# Values estimated by a neural network for possibly hypothetical materials (not simulated directly)

Crystal  Space group  System  Theory  Defect formation enthalpy ΔH_f [eV]
Ga2Se4Sr  Cccm  neutral Ga vacancy (VGa), Ga-rich regime  ML-r2SCAN  4.37